Machine-learning estimates, not calculations

Ti2O(01-11)/TaN(10-10) [P-62m] stack; ML-predicted r2SCAN+rVV10; ideal work of separation: 4.53 J m-2